Cs2AgGaF6 in #225 | ML-r2SCAN shifted to the HSE06 gap | direct absorption at 589 nm: 0.0 per μm
FrAl5S8 in C2/m | ML-r2SCAN shifted to the HSE06 gap | direct absorption at 589 nm: 0.0 per μm
Sr2MgTi3O9 in P4/mmm | ML-r2SCAN shifted to the HSE06 gap | direct absorption at 589 nm: 0.0 per μm
PuNbS4 in C2/c | ML-r2SCAN shifted to the HSE06 gap | direct absorption at 589 nm: 10.9 per μm